Estimated by a model fitted to DFT

When Sc on Si's site next to interstitial O in 4H-SiC is calculated with estimated HSE06, the binding energy of the complex formed via Sc_Si(0) + O_i(0) → Sc_Si–O_i(0) is 1.33 eV.
When the nearest-neighbour pair of a single Be interstitial and substitutional O on the N site in wurtzite GaN is calculated with ML-estimated HSE06, the binding energy (Fermi level at the valence band's top) is -1.23 eV.
We ran ML-HSE06 on sodium substituting for calcium beside gallium in place of one calcium atom in fluorite CaF2 and found that its binding energy of the -2 complex is -0.27 eV.
We ran ML-estimated HSE06 on K on Si's site next to interstitial Cu in α-quartz SiO2 and found that its complex binding energy, K_Si(+1) + Cu_i(+2) → K_Si–Cu_i(+3) is 0.28 eV.
When the C_O-Mn_i pair in β-Ga2O3 (space group C2/m) is calculated with estimated HSE06, the association energy for C_O(-1) + Mn_i(0) → C_O–Mn_i(-1) is 1.45 eV.
We ran ML-predicted HSE06 on a vacancy of C next to interstitial F in C (space group Fd-3m) and found that its binding energy for E_F pinned at mid-gap is 3.8 eV.
When Li on Al's site next to a vacancy of Al in wurtzite AlN (space group P63mc) is calculated with estimated HSE06, the binding energy (positive if they attract) (Fermi level at mid-gap) is -0.95 eV.
We ran ML-predicted HSE06 on Si on the Ga sublattice immediately neighbouring an interstitial Cr atom in crystalline InGaZnO4, with Ga and Zn ordered in rows and found that its binding energy evaluated at the conduction band's bottom is 0.23 eV.
We ran ML-predicted HSE06 on a nearest-neighbor pair of an extra, interstitial Be atom and substitutional Ga on the Zn sublattice in wurtzite ZnO (space group P63mc) and found that its charge-conserving binding energy for Ga_Zn(+1) + Be_i(+2) + 2 e⁻ → Ga_Zn–Be_i(+1) is -0.72 eV.
When I on Si's site next to interstitial Cr in silicon is calculated with ML-HSE06, the binding energy (positive if they attract) (between neutral defects) is 1.05 eV.
When a nearest-neighbor pair of interstitial N and N replacing an O atom in HfO2 (space group Pca21) is calculated with ML-HSE06, the charge-conserving binding energy for N_O(0) + N_i(+1) → N_O–N_i(+1) is 1.75 eV.
When a nearest-neighbor pair of Cd at a Zr site and a Ca atom occupying a Zr site in monoclinic ZrO2 is calculated with surrogate HSE06, the binding energy with pair and constituents neutral is 0.9 eV.
We ran ML-HSE06 on Te substituting for O paired with an extra, interstitial Be atom in bixbyite Sc2O3 and found that its binding energy for all-neutral constituents is 0.75 eV.
When a Cu_i interstitial beside N on the Ge site in germanium is calculated with estimated HSE06, the binding energy with pair and constituents neutral is 1.48 eV.
When C at a site normally held by Al directly beside interstitial Li in α-Al2O3 is calculated with ML-HSE06, the defect-pair binding energy for C_Al(+1) + Li_i(+1) → C_Al–Li_i(+2) is 0.51 eV.
We ran ML-predicted HSE06 on B on Al's site next to N on As's site in zinc-blende AlAs (space group F-43m) and found that its fixed-charge binding energy for B_Al(0) + N_As(0) + 2 e⁻ → B_Al–N_As(-2) is 0.03 eV.